Predictions of a model fitted to DFT for real and hypothetical materials (not calculations):

[an ML model of the study of adsorption in HSE06 (starting from r2SCAN's structures)] Ga2Mn2Y2C (10-1) (C2/m, No. 12): HSE06 adsorption energy of H = -0.7 eV
[ML-r²SCAN] amorphous Ti27Si26Nb24Hf23 oxide (remark: a learned potential made the glass): εs = 15